Estimates for ideal, clean interfaces

Compound  Functional  Work of separation W_sep [J/m²]
cubic ScPd3(100) deposited on cubic YSb(100)  ML-estimated r²SCAN+rVV10  2.3